{"compound": "Cu2 Mg1 Sc2", "space_group": "P4₂/mnm", "system": "(101) surface plane", "method": "ML-RPBE", "DFT-RPBE adsorption energy E_ads of N [eV]": -2.11}